{"compound": "R-3c AlF3(10-14) on P42/mnm TiO2(100)", "method": "ML-r²SCAN+rVV10", "smallest cross-interface atomic separation [Å]": 1.84}
{"compound": "P-6m2 NbN(10-10) on P3121 Te(10-10)", "method": "ML-r²SCAN+rVV10", "smallest cross-interface atomic separation [Å]": 2.75}
{"compound": "Pm-3m FeCo(110)/I4/mmm Ba2ZnN2(001) junction", "method": "ML-r²SCAN+rVV10", "smallest cross-interface atomic separation [Å]": 3.05}
{"compound": "Pnma NdScO3(001) on I-42d CuGaS2(110)", "method": "ML-r²SCAN+rVV10", "smallest cross-interface atomic separation [Å]": 1.88}
{"compound": "R3m MoS2(0001)/P-3m1 PtSe2(0001) junction", "method": "ML-r²SCAN+rVV10", "smallest cross-interface atomic separation [Å]": 3.39}
{"compound": "Pm-3m BaNbO3(100) on P63mc ZnS(10-10) [4H polytype]", "method": "ML-r²SCAN+rVV10", "smallest cross-interface atomic separation [Å]": 2.09}
{"compound": "Fd-3m YIr2(111)/Pm-3n Mo3Si(111) junction", "method": "ML-r²SCAN+rVV10", "smallest cross-interface atomic separation [Å]": 2.48}
{"compound": "Cmcm Pd3Te2(010)/Fd-3m ZnGa2O4(100) junction", "method": "ML-r²SCAN+rVV10", "smallest cross-interface atomic separation [Å]": 2.15}
{"compound": "Fm-3m Cu(100) on I41/a BaAu2O4(112)", "method": "ML-r²SCAN+rVV10", "smallest cross-interface atomic separation [Å]": 1.84}
{"compound": "Fm-3m NdSb(100)/I-4 Ni3P(110) junction", "method": "ML-r²SCAN+rVV10", "smallest cross-interface atomic separation [Å]": 2.53}
{"compound": "Pnma Ca3SiO(100) on Cmce BaSiN2(010)", "method": "ML-r²SCAN+rVV10", "smallest cross-interface atomic separation [Å]": 2.53}
{"compound": "Fm-3m Pd(100)/P-3m1 BaMg2Er2(0001) junction", "method": "ML-r²SCAN+rVV10", "smallest cross-interface atomic separation [Å]": 2.58}
{"compound": "Fm-3m Co(100) on Pm-3m TaIr3(100)", "method": "ML-r²SCAN+rVV10", "smallest cross-interface atomic separation [Å]": 2.51}
{"compound": "Pm-3m TiIr3(110) on Fm-3m TiN(100)", "method": "ML-r²SCAN+rVV10", "smallest cross-interface atomic separation [Å]": 2.05}
{"compound": "Fd-3m NdPt2(111)/P-6m2 WC(10-11) junction", "method": "ML-r²SCAN+rVV10", "smallest cross-interface atomic separation [Å]": 2.28}
{"compound": "P-3m1 Pr2O2S(0001) on P-3m1 Ge2Sb2Te5(0001)", "method": "ML-r²SCAN+rVV10", "smallest cross-interface atomic separation [Å]": 3.25}
{"compound": "P4/nmm NdOCl(001)/P6_3/mmc LiO(10-10) junction", "method": "ML-r²SCAN+rVV10", "smallest cross-interface atomic separation [Å]": 2.45}
{"compound": "Pnma GdScO3(110) on R3m GeTe(11-20)", "method": "ML-r²SCAN+rVV10", "smallest cross-interface atomic separation [Å]": 1.85}
{"compound": "P63/mmc Re(10-10) on Fm-3m CoSi2(111)", "method": "ML-r²SCAN+rVV10", "smallest cross-interface atomic separation [Å]": 2.34}
{"compound": "Pmmn Cu3Sn(001)/I4/mmm CaO2(001) junction", "method": "ML-r²SCAN+rVV10", "smallest cross-interface atomic separation [Å]": 1.96}
{"compound": "P4/nmm SrTiN2(001) on I4/mcm Fe2B(001)", "method": "ML-r²SCAN+rVV10", "smallest cross-interface atomic separation [Å]": 1.85}
{"compound": "Pm-3m AuZn(110)/Pmc2_1 AlGaN2(100) [wurtzite (11-20)] junction", "method": "ML-r²SCAN+rVV10", "smallest cross-interface atomic separation [Å]": 2.02}
{"compound": "F-43m BP(110)/R-3c Al2O3(0001) junction", "method": "ML-r²SCAN+rVV10", "smallest cross-interface atomic separation [Å]": 2.29}
{"compound": "Pnma TaVO5(010)/P-43m Cu3TaSe4(100) junction", "method": "ML-r²SCAN+rVV10", "smallest cross-interface atomic separation [Å]": 1.93}
{"compound": "P4_12_12 TeO2(101)/Fddd SrN6(011) junction", "method": "ML-r²SCAN+rVV10", "smallest cross-interface atomic separation [Å]": 2.44}
{"compound": "I222 Ag2BaSnSe4(001)/Fm-3m CaTe(100) junction", "method": "ML-r²SCAN+rVV10", "smallest cross-interface atomic separation [Å]": 2.92}
{"compound": "P6_3/mmc TaS2(0001)/P6_3mc BeO(11-20) junction", "method": "ML-r²SCAN+rVV10", "smallest cross-interface atomic separation [Å]": 2.85}
{"compound": "Cmce LaOS(201)/Im-3m W(110) junction", "method": "ML-r²SCAN+rVV10", "smallest cross-interface atomic separation [Å]": 1.97}
{"compound": "Fm-3m PbSe(100)/P-3m1 TiS2(0001) junction, fit 2", "method": "ML-r²SCAN+rVV10", "smallest cross-interface atomic separation [Å]": 3.20}
{"compound": "Fm-3m Au(111)/I4/mmm HfAl3(112) junction", "method": "ML-r²SCAN+rVV10", "smallest cross-interface atomic separation [Å]": 2.56}
{"compound": "Pbcn V2C(010)/Fm-3m GeTe(110) junction", "method": "ML-r²SCAN+rVV10", "smallest cross-interface atomic separation [Å]": 2.04}
{"compound": "Cmcm FeAl6(001)/Pnma CaMnO3(100) junction", "method": "ML-r²SCAN+rVV10", "smallest cross-interface atomic separation [Å]": 1.74}